Machine-learning estimates, not calculations

crystal	system	method	remark	ε(+1/0) referenced to the valence band edge [eV]
α-quartz SiO2	C at a site normally held by Si paired with a single Y atom replacing Si at nearest-neighbour distance	estimated HSE06	shallow levels aren't counted	1.06